Machine-learning estimates, not calculations

| crystal | theory | remark | work of separation W_sep [J m-2] |
|---|---|---|---|
| cubic YH2(110) with a hexagonal VP(10-10) overlayer | ML-r²SCAN+rVV10 | - | 1.8 |
| cubic VIr3(100) with a cubic TaN(100) overlayer | ML-r²SCAN+rVV10 | - | 4.5 |
| cubic MgSe(100) with a TiSi2(010) (Cmcm) overlayer | ML-r²SCAN+rVV10 | this method failed a lab check: work of separation | 1 |
| P4/mmm MnGa(001) on P212121 BeO2H2(001) | ML-r²SCAN+rVV10 | this method failed a lab check: work of separation | 0.8 |
| Pbam Bi2Al4O9(010) on Fm-3m BaO(100) | ML-r²SCAN+rVV10 | - | 0.6 |
| orthorhombic GeAsSe(001) with a cubic RbCaF3(100) overlayer | ML-r²SCAN+rVV10 | - | 0.2 |
| orthorhombic Pb3O4(100) with a cubic SiGe(110) overlayer | ML-r²SCAN+rVV10 | - | 2.3 |
| trigonal SrZn2P2(10-11) with a cubic Na2Se(110) overlayer | ML-r²SCAN+rVV10 | - | 0.6 |
| Fm-3m PbSe(110) on Fddd Sc2S3(001) | ML-r²SCAN+rVV10 | - | 0.7 |
| W(111) (Im-3m) with an orthorhombic ZrPtGe(100) overlayer | ML-r²SCAN+rVV10 | - | 4.2 |
| monoclinic In2Si2O7(110) with a tetragonal CuAl2(110) overlayer | ML-r²SCAN+rVV10 | this method failed a lab check: work of separation | 1.9 |
| orthorhombic PtSi(100) with a cubic V3Sn(111) overlayer | ML-r²SCAN+rVV10 | - | 4.5 |
| hexagonal WS2(0001) with a cubic KTaO3(110) overlayer | ML-r²SCAN+rVV10 | - | 0.3 |
| tetragonal K2PdCl4(001) with a trigonal CaMg2N2(10-11) overlayer | ML-r²SCAN+rVV10 | - | 0.6 |
| orthorhombic YF3(010) with a cubic PtIn2(110) overlayer | ML-r²SCAN+rVV10 | this method failed a lab check: work of separation | 0.3 |
| R-3m Bi(01-12) on I4/mcm Hf2Ge(211) | ML-r²SCAN+rVV10 | - | 1.8 |